Estimated by a model fitted to DFT

Within surrogate HSE06, C on O's site next to P on Zr's site in HfZrO4 (Pc) (an ordered alloy) is found to have a binding energy (positive if they attract) (C_O(-2) + P_Zr(-1) → C_O–P_Zr(-3)) of 0.84 eV. Within ML-estimated HSE06, Re occupying one Ga site next to the Ag-on-Ga substitution in β-Ga2O3 is found to have a binding energy associated with Ag_Ga(0) + Re_Ga(+3) → Ag_Ga–Re_Ga(+3) of 0.96 eV. One C atom in an interstitial position and substitutional Ga on the O site side by side in α-quartz SiO2 was studied in ML-estimated HSE06, where its charge-neutral pair binding energy equals 3.6 eV. Molybdenum replacing a zinc atom next to interstitial nitrogen in cubic ZnS was studied in surrogate HSE06, where its energy released by the reaction Mo_Zn(0) + N_i(-1) → Mo_Zn–N_i(-1) equals 0.67 eV. The 1NN complex of P at a site normally held by Cd with substitutional S on the Te site in zinc-blende CdTe was studied in surrogate HSE06, where its equilibrium binding energy at the valence band's top equals 0.3 eV. Within ML-HSE06, a single H interstitial with the K_i defect as its nearest neighbour in 2H-WSe2 is found to have a binding energy of the pair in charge state +2 of -0.3 eV. An empty B lattice site adjacent to F at a site normally held by N in cubic BN was studied in estimated HSE06, where its complex binding energy for total charge -1 equals 5.38 eV. Within ML-predicted HSE06, a complex of germanium replacing a gallium atom and substitutional selenium on the arsenic sublattice in zinc-blende GaAs is found to have a binding energy, neutral complex from neutral partners of 0.07 eV. Ca on Zn's site next to interstitial Na in ZnTe (F-43m) was studied in estimated HSE06, where its binding energy, neutral complex from neutral partners equals 0.14 eV. The nearest-neighbour pair of In at a site normally held by Al and Sc at a site normally held by Al in wurtzite AlN (P63mc) was studied in ML-estimated HSE06, where its energy lowering upon pairing, In_Al(0) + Sc_Al(0) → In_Al–Sc_Al(0) equals -0.04 eV. Within ML-HSE06, the nearest-neighbour pair of one Be atom in an interstitial position and one Cl atom in place of a host O atom in α-Al2O3 is found to have a fixed-charge binding energy for Cl_O(+1) + Be_i(0) → Cl_O–Be_i(+1) of 0.38 eV. The Cl-on-O substitution paired with one C atom in place of a host O atom at nearest-neighbour distance in quartz-type GeO2 was studied in ML-HSE06, where its pair binding energy at total charge -1 equals 2.69 eV. Within ML-predicted HSE06, a complex of an indium atom occupying a silicon site and zinc in place of one silicon atom in silicon is found to have a binding energy at E_F = the conduction band's bottom of -0.25 eV. The nearest-neighbour pair of substitutional Cd on the Ga site and Na at a site normally held by Ga in zinc-blende GaP (F-43m) was studied in ML-estimated HSE06, where its binding energy for E_F pinned at the conduction band's bottom equals -0.69 eV. Within ML-estimated HSE06, the W_Zr-Cu_i complex in monoclinic ZrO2 is found to have a neutral complex dissociation energy of 0.7 eV. Hf in place of one B atom next to Re replacing a B atom in cubic BAs (F-43m) was studied in ML-HSE06, where its E_B (neutral) equals 0.35 eV.